Estimates, from a fitted model

Specification: ML-estimated Debye temperature of ScMo2Si2C, 575 kelvin